These calculated values have been blurred a little, so none is exact

compound  space group  system  functional  remark  result
tetragonal zirconia  P42/nmc  F_i diffusion, q=-1  approximate r2SCAN meta-GGA  With this defect the whole of the smaller supercell can distort from the tetragonal structure, and fall in r2SCAN by 0.4 eV  migration barrier in all three dimensions 1.07 eV
bulk 2H-tungsten disulfide  P63/mmc  As_i diffusion, q=+1, unpaired electrons: 2  approximate HSE06 hybrid DFT  r2SCAN's barrier changed by -0.22 eV from the smaller supercell to the larger, so it may not be converged in the cell's size  migration barrier in the (0 0 1) plane 0.65 eV
rock salt magnesium oxide  Fm-3m  oxygen-vacancy-assisted migration of oxygen-site sulfur, q=0  approximate r2SCAN meta-GGA  -  migration barrier in all three dimensions 5.38 eV
4H-silicon carbide  P63mc  Ge_i diffusion, q=0  approximate HSE06 hybrid DFT  -  migration barrier in the (0 0 1) plane 2.14 eV
wurtzite aluminum nitride  P63mc  aluminum-vacancy-assisted migration of aluminum-site indium, q=-3  approximate HSE06 hybrid DFT  -  migration barrier in the (0 0 1) plane 2.31 eV
zinc blende boron nitride  F-43m  Mg_i diffusion, q=+2  approximate r2SCAN meta-GGA  -  migration barrier in all three dimensions 1.13 eV
CoSi2  Fm-3m  Ga migration by the vacancy mechanism, fluorite-type, on Co's site, paired with a vacancy of Co  approximate r2SCAN meta-GGA  -  migration barrier in all three dimensions 3.94 eV
Y2O3  Ia-3  C migration by the vacancy mechanism, bixbyite, on O's site, paired with a vacancy of O, charge -2  approximate r2SCAN meta-GGA  At the highest saddle the closed shell isn't the lowest electronic state  migration barrier in all three dimensions 2.19 eV
θ-alumina  C2/m  Br_i diffusion, q=-1  approximate r2SCAN meta-GGA  In r2SCAN a form with the displaced host atom further from the guest, or the host further rearranged, lies up to 0.5 eV below the lowest compact form  migration barrier height along [0 1 0] 0.85 eV